These calculated values have been blurred a little, so none is exact

At the approximate HSE06 level, the 1NN complex of one Al atom in place of a host Hf atom with a single Al atom replacing Hf in o-HfO2 (Pca21) (remark: the host may rearrange around Al_Hf–Al_Hf(0)) shows a thermodynamic 0/-2 level above the valence band of 1.28 eV.